Estimates for ideal, clean interfaces

P63/mcm Sc5Si3(10-10) on Fm-3m Cu(111) was studied in estimated r2SCAN+rVV10, where its work of separation equals 3.13 J/m².

a Re(10-11) [P6_3/mmc]/HfB2(0001) [P6/mmm] stack was studied in estimated r2SCAN+rVV10, where its work of separation equals 6.08 J/m².

Within estimated r2SCAN+rVV10, a BaPd(010) [Cmcm]/Na2Te(111) [Fm-3m] stack (remark: this method failed a lab check: work of separation) is found to have a work of separation of 0.47 J/m².

an IrO2(110) [P4_2/mnm]/LaGa2(0001) [P6/mmm] stack was studied in estimated r2SCAN+rVV10, where its work of separation equals 4.38 J/m².

Within estimated r2SCAN+rVV10, Pnma LaInO3(100) on Pnma SrZnO2(001) is found to have a work of separation of 1.99 J/m².

Within estimated r2SCAN+rVV10, a ZrB2(11-20) [P6/mmm]/NdTe(100) [Fm-3m] stack is found to have a work of separation of 1.9 J/m².

an InGaP2(100) [P-4m2] [zincblende (110)]/SrHfO3(001) [Pnma] stack was studied in estimated r2SCAN+rVV10, where its work of separation equals 1.36 J/m².

V(110) on MoB(112) (α-MoB structure) was studied in estimated r2SCAN+rVV10 (remark: this method has passed no lab check, and failed one on pairs that react), where its work of separation equals 5.38 J/m².